Al2SnAs2 [Pmn21] was studied in ML-r2SCAN+rVV10, where its Drude plasma frequency equals 2.63 eV.
Within ML-r²SCAN, FeAgCa2Si2 [P-6m2] is found to have a Drude plasma frequency of 2.46 eV.
ZnCuNiTi [F-43m] was studied in ML-r²SCAN, where its Drude plasma frequency equals 4.24 eV.
Within ML-r²SCAN, Al3Ru4Nb [Pmmm] is found to have a Drude plasma frequency of 4.64 eV.
NiLaSrO4 [Pbca] was studied in ML-r2SCAN+U, where its Drude plasma frequency equals 1.81 eV.
Within ML-r²SCAN, Sn3Zn4Sc [P4/mmm] is found to have a Drude plasma frequency of 5.28 eV.
Within ML-r²SCAN, PdPtAu [C2/m] is found to have a Drude plasma frequency of 5.10 eV.
Within ML-r²SCAN, Sn2Pt9Mo [P4/mmm] is found to have a Drude plasma frequency of 2.50 eV.
Ni4Li3Ge2 [P2/m] was studied in ML-r²SCAN, where its Drude plasma frequency equals 4.15 eV.
MoNb4Hf2 [P-1] was studied in ML-r²SCAN, where its Drude plasma frequency equals 4.67 eV.
Within ML-r²SCAN, WBiFeUS4 [P63/mmc] is found to have a Drude plasma frequency of 2.36 eV.
Within ML-r²SCAN, PdTlSb2 [Cmcm] is found to have a Drude plasma frequency of 4.50 eV.
ZnCo2Hf3 [Pm-3] was studied in ML-r²SCAN, where its Drude plasma frequency equals 2.47 eV.
GaPdIrMg [F-43m] was studied in ML-r²SCAN, where its Drude plasma frequency equals 5.85 eV.
La2CO [R-3m] was studied in ML-r²SCAN, where its Drude plasma frequency equals 0.79 eV.
Within ML-r²SCAN, Rh3BiSe [Pmc21] is found to have a Drude plasma frequency of 2.31 eV.
SrPdAgSn2 [P-421m] was studied in ML-r²SCAN, where its Drude plasma frequency equals 5.20 eV.
Within ML-r2SCAN+rVV10, La6Si3Sb2IrAu2 [Cccm] is found to have a Drude plasma frequency of 1.62 eV.
AlCu2Y6 [Immm] was studied in ML-r²SCAN, where its Drude plasma frequency equals 1.54 eV.
Cu3Li2Ge [R-3m] was studied in ML-r2SCAN, from the Fermi surface, where its average plasma frequency equals 5.91 eV.
Within ML-r²SCAN, AlZn2Ni5 [I4/mmm] is found to have a Drude plasma frequency of 4.32 eV.
Zn2AuZr [Fm-3m] was studied in ML-r²SCAN, where its Drude plasma frequency equals 5.45 eV.
GaInAu2S4 [I-4] was studied in ML-r²SCAN, where its Drude plasma frequency equals 1.02 eV.
Within ML-r2SCAN+rVV10, SnCuP [Cm] is found to have a Drude plasma frequency of 2.20 eV.
Sn4Pt4Y3 [Immm] was studied in ML-r²SCAN, where its Drude plasma frequency equals 3.42 eV.
LiCl6F2 [C2/m] was studied in ML-r2SCAN+rVV10, where its Drude plasma frequency equals 2.78 eV.
Within ML-r²SCAN, SrAgScY [P4mm] is found to have a Drude plasma frequency of 2.45 eV.
Within ML-r²SCAN, Al2Ni9Se [P4/mmm] is found to have a Drude plasma frequency of 2.10 eV.
Within ML-r²SCAN, La4Al4Sn2PPt [Pmm2] is found to have a Drude plasma frequency of 2.60 eV.
Within ML-r²SCAN, Rh4CuNbTiLa2 [C2/c] is found to have a Drude plasma frequency of 2.79 eV.
Ni2CaAsP [I4mm] was studied in ML-r²SCAN, where its Drude plasma frequency equals 4.69 eV.
In4Al3RhSr2 [P-4m2] was studied in ML-r²SCAN, where its Drude plasma frequency equals 4.29 eV.